Learned estimates of DFT results for known or invented materials (not first-principles results)

At the ML-r2SCAN+rVV10 with HSE06 band edges level, GaAs (100) with a Mg₂NF (001) overlayer, fit 2 shows a valence-band offset (Mg₂NF minus GaAs) of -1.76 eV.
According to ML-r2SCAN+rVV10 with HSE06 band edges, BiFeO₃ (112̄0) with an InN (112̄0) overlayer has a valence-band offset (InN minus BiFeO₃) of 0.55 eV.
According to ML-r2SCAN+rVV10 with HSE06 band edges, P63mc AlN(0001)A on I-4 Cu2ZnSnSe4(100) has a valence-band offset (AlN minus Cu₂ZnSnSe₄) of -2.46 eV.
At the ML-r2SCAN+rVV10 with HSE06 band edges level, MgTiO₃ (0001) with a SnSe (010) (Cmcm) overlayer shows a valence-band offset (SnSe minus MgTiO₃) of 3.05 eV.
According to ML-r2SCAN+rVV10 with HSE06 band edges, InP (111)A with a K₂Se (110) overlayer, fit 2 has a valence-band offset (K₂Se minus InP) of -0.98 eV.
According to ML-r2SCAN+rVV10 with HSE06 band edges, NaBr (100) with a BiOCl (001) overlayer has a valence-band offset (BiOCl minus NaBr) of -1.38 eV.
At the ML-r2SCAN+rVV10 with HSE06 band edges level, Si (100) with a NiFe₂O₄ (010) [spinel (110)] overlayer, fit 2 shows a valence-band offset (NiFe₂O₄ minus Si) of -1.18 eV.
At the ML-r2SCAN+rVV10 with HSE06 band edges level, monoclinic BiVO₄ (010) with a CuRhO₂ (101̄4) overlayer shows a valence-band offset (CuRhO₂ minus BiVO₄) of 1.21 eV.
According to ML-r2SCAN+rVV10 with HSE06 band edges, AlAs (110) with a CaCN₂ (112̄0) overlayer has a valence-band offset (CaCN₂ minus AlAs) of -1.99 eV.
At the ML-r2SCAN+rVV10 with HSE06 band edges level, LiZnP (110) with a BaCu₂Se₂ (001) overlayer shows a valence-band offset (BaCu₂Se₂ minus LiZnP) of -0.10 eV.
According to ML-r2SCAN+rVV10 with HSE06 band edges, YInO₃ (101̄0) with a MgF₂ (100) overlayer has a valence-band offset (MgF₂ minus YInO₃) of -3.51 eV.
At the ML-r2SCAN+rVV10 with HSE06 band edges level, SnO₂ (100) with an Ar (110) overlayer shows a valence-band offset (Ar minus SnO₂) of -1.97 eV.